# ML estimates for materials that may not exist (not first-principles results)

the AuAl2/Si(110) interface, with Cl segregated at the interface was studied in ML-r2SCAN with HSE06 band edges (remark: this method failed a lab check), where its Φ_Bn equals 0.55 eV.
A (100)-oriented surface of barium strontium yttrium sulfide BaSrY2S5 (space group I4132) (from the bulk band edges) was studied in ML-HSE, where its ionization energy equals 5.42 eV.
Within ML-r²SCAN, MoNi3 on Si(110), with segregated In is found to have a γ_int of 0.01 J/m².
Cu2Fe2GaMnRh2 (space group Pmm2) was studied in ML-r²SCAN, where its incompressibility equals 173 GPa.
Within ML-r²SCAN, BaFe2O6Pt (space group R-3) is found to have a shear modulus G of 39.4 GPa.
amorphous Al2O3/Ta2O5-doped SiO2 (16.3 mol% Al2O3 and 4.2 mol% Ta2O5) was studied in ML-r²SCAN (remark: a learned potential made the glass), where its static relative permittivity equals 4.97.
rhombohedral AlO3Pr was studied in ML-r2SCANh (remark: without LO-TO splitting), where its ω_max(Γ) equals 780 1/cm.
A (110)-oriented surface of magnesium iridium oxide Mg3IrO6 (space group Ia-3) (from the bulk band edges) was studied in ML-r²SCAN, where its ionization energy equals 5.82 eV.
A (010)-oriented surface of silver bismuth tungsten oxide AgBiW2O8 (space group P2/c) was studied in ML-r²SCAN, where its ionization energy equals 6.11 eV.
the BiVO4(110) (C2/c)/RuSb2(010) (Pnnm) heterointerface was studied in ML-r2SCAN+rVV10 with HSE06 band edges, where its hole barrier from BiVO4 into RuSb2 equals -1.89 eV.
Within ML-r²SCAN, YNiPdGe2 (space group P1) is found to have an estimated band gap of 0.00 eV.
An isolated Hf impurity in V (space group P63/mmc) was studied in ML-r²SCAN, where its heat of solution ΔH_sol from the pure element equals 0.68 eV.
a-Al2O3-SiO2-Y2O3-TiO2 (32.4 mol% Al2O3, 11.5 mol% Y2O3 and 8.6 mol% TiO2, balance SiO2) was studied in ML-HSE (remark: a learned potential made the glass), where its estimated electronic band gap taking tail states into account equals 4.81 eV.
a W3Ca/a-Al2O3 gate stack was studied in ML-r²SCAN (remark: a learned potential made the glass; this method failed a lab check), where its gate electrode EWF equals 3.29 eV.
Zr3GaAg intermetallic (space group Cmcm) was studied in ML-r²SCAN, where its ħω_p equals 3.01 eV.
Hg2PBrI (space group C2/m) was studied in ML-r2SCAN+rVV10, where its hole mass equals 0.78 m₀.